formula & space group & system & method & work function [eV] \\
\hline
Y$_3$Si(120) slab & Pnma & - & ML-r²SCAN & 3.13 \\
Y5SbS4 & Immm & (010) surface & ML-r²SCAN+rVV10 & 2.68 \\
Zr26N27 & Fm-3m & (100) surface & ML-LDA & 2.57 \\
ZrCa$_2$Ge$_2$(131) slab & Cmcm & - & ML-r²SCAN & 3.12 \\
Ti$_2$AlB$_6$(0001) slab & P6/mmm & - & ML-GGA-PBEsol & 4.70 \\
Hf$_4$Fe$_2$CoSi(101) slab & Pm & - & ML-r²SCAN & 3.82 \\
Sr$_2$Ge$_2$Si(113) slab & Fmmm & - & ML-r²SCAN & 3.32 \\
SnRhSiO$_6$(0001) slab & P$\bar{3}$1c & - & ML-r²SCAN & 6.89 \\
tetragonal RhFeP₂(1 0 1) surface & P4/mmm, No. 123 & - & ML-r²SCAN & 5.02 \\
LaPdAlGe(010) slab & Cmcm & - & ML-r²SCAN & 4.20 \\
RhCu3 & Cmmm & (100) surface & ML-r²SCAN & 4.73 \\
La$_2$FeRhTe$_6$(10$\bar{1}$) slab & P2$_1$/m & - & ML-r²SCAN+rVV10 & 4.60 \\
PtCr$_2$C$_2$(01$\bar{1}$8) slab & R$\bar{3}$m & - & ML-r²SCAN & 4.59 \\
Mn$_2$TaIn(100) slab & Fm$\bar{3}$m & - & ML-r²SCAN & 3.86 \\
Ba$_3$SrPd(010) slab & Pmn2$_1$ & - & ML-r²SCAN & 2.33 \\
Tl$_9$AgP$_{18}$Pd$_2$(111) slab & Pmmm & - & ML-r²SCAN & 4.25 \\
Ti$_3$In(111) slab & Pm$\bar{3}$m & - & ML-r²SCAN & 4.33 \\
La$_2$Au$_6$Si$_3$(10$\bar{1}$2) slab & P$\bar{6}$2m & - & ML-r²SCAN & 3.97 \\
Mg2VRhGe2 & P21/m & (101) surface & ML-r²SCAN & 3.71 \\
NbMoAs(130) slab & Cmcm & - & ML-r²SCAN & 4.22 \\
Ni$_5$Se$_5$S$_2$(101) slab & C2/m & - & ML-r²SCAN & 5.35 \\
InSn$_3$As(110) slab & Pmn2$_1$ & - & ML-r²SCAN+rVV10 & 4.37 \\
ScIr2Bi & I-4 & (100) surface & ML-r²SCAN & 4.01 \\
SrPt$_2$(110) slab & Fd$\bar{3}$m & - & ML-r²SCAN & 3.60 \\